{"formula": "YMg4BiTeSe6", "sg": "P2_1/m, No. 11", "xc": "ML-r²SCAN", "high-frequency dielectric constant ε∞ (r2SCAN)": 8.1}